Surrogate-model predictions

formula	method	remark	result
Fm-3m TaN(100) on F-43m InAs(110)	ML-estimated r2SCAN+rVV10	this method failed a lab check: work of separation	work of separation (WoS) 1.2 J/m²
Bi(01-12)/LiZnP(110)	ML-estimated r2SCAN+rVV10	this method failed a lab check: work of separation	work of separation (WoS) 0.5 J/m²
Im-3m Ta(110) on P-62m CaP(10-10)	ML-estimated r2SCAN+rVV10	this method failed a lab check: work of separation	work of separation (WoS) 2.8 J/m²
I4/mcm TiSb2(110) on Fm-3m La(111)	ML-estimated r2SCAN+rVV10	-	work of separation (WoS) 2.3 J/m²
MgTiO3(0001) covered by V(110)	ML-estimated r2SCAN+rVV10	this method failed a lab check: a work of adhesion's change between two substrates	interfacial cleavage energy 2.1 J/m²
Be(10-10)/MgTe(10-10)	ML-estimated r2SCAN+rVV10	this method failed a lab check: work of separation	work of separation (WoS) 0.9 J/m²
Cu3Sn(001)/MgGeAs2(001)	ML-estimated r2SCAN+rVV10	this method failed a lab check: work of separation	work of separation (WoS) 1.5 J/m²
P63/mmc Re(10-10) on Pm-3m VRh3(110)	ML-estimated r2SCAN+rVV10	-	work of separation (WoS) 5.1 J/m²
Cr(110)/LaS(100)	ML-estimated r2SCAN+rVV10	-	work of separation (WoS) 1.8 J/m²
TaN(10-10) [P-6m2]/CrB(111)	ML-estimated r2SCAN+rVV10	-	work of separation (WoS) 2.5 J/m²
MgAu(110)/Rb2S3(110)	ML-estimated r2SCAN+rVV10	this method failed a lab check: work of separation	work of separation (WoS) 0.7 J/m²
Zn(0001)/Ag2BaSnS4(010)	ML-estimated r2SCAN+rVV10	this method failed a lab check: work of separation	work of separation (WoS) 0.4 J/m²
Cr3C(001)/CuAu(110)	ML-estimated r2SCAN+rVV10	-	work of separation (WoS) 3.9 J/m²
BaSnO3(110)/CaS(100)	ML-estimated r2SCAN+rVV10	-	work of separation (WoS) 0.9 J/m²
Im-3m Ir3Ge7(110) on R-3m B6P(10-11)	ML-estimated r2SCAN+rVV10	this method failed a lab check: work of separation	work of separation (WoS) 2.5 J/m²
ThO2(110) covered by Au(111)	ML-estimated r2SCAN+rVV10	this method failed a lab check: a work of adhesion's change between two substrates	interfacial cleavage energy 0.9 J/m²